Estimates for ideal, clean interfaces

Ag(111)/TiO2(110) (brookite type) interface; ML-r²SCAN+rVV10 (remark: this method failed a lab check: a work of adhesion's change between two substrates); reversible work per unit area to separate the interface into two free surfaces: 0.71 J/m2
Pnma TiSi(110) on Pm-3m TbHg(100); ML-r²SCAN+rVV10; work per unit area to separate the interface into two free surfaces: 2.85 J/m2